Estimated by a model fitted to DFT

Calculations on the (P_O–Si_Ga) defect complex in β-gallium sesquioxide in #12 with ML-predicted HSE06 yield a binding energy (positive if they attract) (P_O(-1) + Si_Ga(+1) → P_O–Si_Ga(0)) of 0.35 eV.

Calculations on the (Ge_Zn–Va_O) defect complex in zinc monoxide (ZnO) with ML-predicted HSE06 yield a binding energy (positive if they attract) (Ge_Zn(+2) + v_O(0) → Ge_Zn–v_O(+2)) of 0.43 eV.

Calculations on the (Ga_F–Liᵢ) defect complex in fluorite calcium difluoride with ML-HSE06 yield a binding energy (positive if they attract) (Ga_F(+4) + Li_i(+1) → Ga_F–Li_i(+5)) of -1.09 eV.

With estimated HSE06, we obtain for Ca on Ga's site next to P on Zn's site in InGaZnO4 in P2/m (an ordered alloy) a binding energy (positive if they attract) (Ca_Ga(-1) + P_Zn(+3) → Ca_Ga–P_Zn(+2)) of 1.26 eV.

Calculations on the (Na_Ce–Va_Ce) defect complex in ceria (ceric oxide) with ML-HSE06 yield a binding energy (positive if they attract) (Na_Ce(-3) + v_Ce(0) → Na_Ce–v_Ce(-3)) of 0.89 eV.

With ML-HSE06, we obtain for Pd on C's site next to Zn on Si's site in 4H-SiC in P63mc a binding energy (positive if they attract) (between neutral defects) of 3.6 eV.

Calculations on the (N_O–Cᵢ) defect complex in magnesium monoxide (MgO) with ML-HSE06 yield a binding energy (positive if they attract) (between neutral defects) of 3.03 eV.

With ML-predicted HSE06, we obtain for the (Sr_Si–Hᵢ) defect complex in alpha-quartz silicon(IV) oxide a binding energy (positive if they attract) (Sr_Si(-2) + H_i(-1) → Sr_Si–H_i(-3)) of -0.98 eV.